Estimates for ideal, clean interfaces

Calculations on Pm-3m FeNi3(100) on I4/mcm Co2B(211) with ML-r2SCAN+rVV10 yield a W_sep of 4.6 J m⁻².

With ML-r2SCAN+rVV10, we obtain for HfMo2(100) on top of HoHg(110) a W_sep of 3.17 J m⁻².

With ML-r2SCAN+rVV10, we obtain for Pm-3m ThRh3(100) on Fm-3m Li2S(111) (remark: this method failed a lab check: work of separation) a W_sep of 1.27 J m⁻².

With ML-r2SCAN+rVV10, we obtain for P42/mnm Ti2N(110) on Fm-3m Al(111) a W_sep of 3.29 J m⁻².

With ML-r2SCAN+rVV10, we obtain for CuSe2(010) on top of tetragonal HfO2(100) (remark: this method failed a lab check: work of separation) a W_sep of 0.7 J m⁻².

Calculations on Au(111) on top of rhombohedral BaTiO3(11-20) with ML-r2SCAN+rVV10 (remark: this method failed a lab check: work of separation) yield a W_sep of 0.73 J m⁻².

Calculations on R-3m Ba2PCl(10-14) on Pm-3m Na3OCl(110) with ML-r2SCAN+rVV10 yield a W_sep of 0.63 J m⁻².

Calculations on Re(0001) on top of Ta2C(0001) with ML-r2SCAN+rVV10 yield a W_sep of 5.83 J m⁻².